Machine-learning estimates for real and hypothetical materials (not calculations).

We ran ML-DFT (r2SCAN) on Sr3La12TiIn3Ga11 in Immm, No. 71 and found that its plasma frequency is 1.51 eV.

We ran ML-PBEsol, from the Fermi surface on Zr6MnSe2 in P-62m, No. 189 and found that its average Drude plasma frequency is 2.55 eV.

We ran ML-DFT (r2SCAN) on BaNi2Ge in P6_3/mmc, No. 194 and found that its plasma frequency is 4.73 eV.

When SrTiNiP2 in I-4m2, No. 119 is calculated with ML-DFT (r2SCAN), the plasma frequency is 1.21 eV.

We ran ML-DFT (r2SCAN) on Sr3HfGa3Pd7Pt7 in Immm and found that its plasma frequency is 3.28 eV.

When Sc2Ga3 in Cmcm, No. 63 is calculated with ML-DFT (r2SCAN), the plasma frequency is 3.59 eV.

We ran ML-DFT (r2SCAN) on Ca3PtSi3 in C2/m, No. 12 and found that its plasma frequency is 2.93 eV.

We ran ML-DFT (r2SCAN) on YYb2Zn9 in R-3m, No. 166 and found that its plasma frequency is 3.78 eV.

We ran ML-DFT (r2SCAN) on Ta3Ru8Al5 in P1, No. 1 and found that its plasma frequency is 2.07 eV.

We ran ML-r2SCAN+rVV10 on Li21Mg3Sc2Sn6Bi13 in P3m1 and found that its plasma frequency is 1.21 eV.

We ran ML-r2SCAN, from the Fermi surface on Ga7Al12 in P-1, No. 2 and found that its average Drude plasma frequency is 8.90 eV.

We ran ML-r2SCAN, from the Fermi surface on NiAgV2 in P4/mmm and found that its average Drude plasma frequency is 4.02 eV.

When BaSr3Ca4Pd4Au4 in R3m is calculated with ML-DFT (r2SCAN), the plasma frequency is 2.85 eV.

When Hf2CoIr2CuZn2 in P-4m2, No. 115 is calculated with ML-DFT (r2SCAN), the plasma frequency is 3.97 eV.

We ran ML-DFT (r2SCAN) on Pr8Hg3P16Pd9 in Immm, No. 71 and found that its plasma frequency is 2.39 eV.

When Mg2Fe5Si2B6 in P6/mmm, No. 191 is calculated with ML-DFT (r2SCAN), the plasma frequency is 2.09 eV.

We ran ML-DFT (r2SCAN) on Li2FeSb in F-43m and found that its plasma frequency is 2.90 eV.

When Mg4PtIn2 in Cmmm is calculated with ML-DFT (r2SCAN), the plasma frequency is 5.95 eV.

We ran ML-DFT (r2SCAN) on Ir6Co7 in R-3m and found that its plasma frequency is 3.64 eV.

We ran ML-DFT (r2SCAN) on Mg3In6Ge2 in P1 and found that its plasma frequency is 4.80 eV.

We ran ML-DFT (r2SCAN) on SrTi3Al7CuSn3 in P6_3/mmc, No. 194 and found that its plasma frequency is 2.79 eV.

We ran ML-DFT (r2SCAN) on La3ScSn2 in Immm, No. 71 and found that its plasma frequency is 2.08 eV.

We ran ML-DFT (r2SCAN) on SrNi5Sn2 in Immm and found that its plasma frequency is 3.52 eV.

When HfNbMoIr in I-4m2, No. 119 is calculated with ML-DFT (r2SCAN), the plasma frequency is 3.97 eV.

We ran ML-DFT (r2SCAN) on BeZr3N in Cmcm, No. 63 and found that its plasma frequency is 3.22 eV.

We ran ML-DFT (r2SCAN) on LaNi3CuZn in Amm2, No. 38 and found that its plasma frequency is 3.36 eV.

When YMn8InSi8Mo6 in R-3m is calculated with ML-DFT (r2SCAN), the plasma frequency is 1.75 eV.

When Ta4GeSi7 in P2/m, No. 10 is calculated with ML-r2SCAN, from the Fermi surface, the average Drude plasma frequency is 2.89 eV.

When Ti5Bi in P-62m, No. 189 is calculated with ML-r2SCAN+rVV10, the plasma frequency is 2.37 eV.

When Hf4TiSiP2 in I4/mcm, No. 140 is calculated with ML-DFT (r2SCAN), the plasma frequency is 2.74 eV.

When Zr2AlSn3 in Amm2, No. 38 is calculated with ML-DFT (r2SCAN), the plasma frequency is 3.27 eV.

When Tb3RuCo in P-1, No. 2 is calculated with ML-DFT (r2SCAN), the plasma frequency is 1.81 eV.